Surrogate-model predictions for materials that may not exist (not calculations):

| Formula | Space group | Functional | A$_{U}$ |
|---|---|---|---|
| Sc4Au3Pt | R-3m | ML-DFT-r2SCAN | 0.25 |
| SmMn4Cu8 | I4/mmm | ML-DFT-r2SCAN | 0.5 |
| C$_{13}$F$_{8}$Cl$_{2}$Se | C2/c | ML-r2SCAN+rVV10 | 3 |
| Cu$_{2}$MgRh$_{4}$S$_{8}$ | R$\bar{3}$m | ML-DFT-r2SCAN | 0.14 |
| LiNb$_{9}$Pt$_{9}$N$_{4}$ | I4mm | ML-DFT-r2SCAN | 0.27 |
| TiNiAuAl | F$\bar{4}$3m | ML-DFT-r2SCAN | 5 |
| BaAu$_{2}$Sb | I$\bar{4}$m2 | ML-DFT-r2SCAN | 1.0 |
| SrCa$_{5}$Ag$_{3}$F$_{21}$ | P1 | ML-DFT-r2SCAN | 1.0 |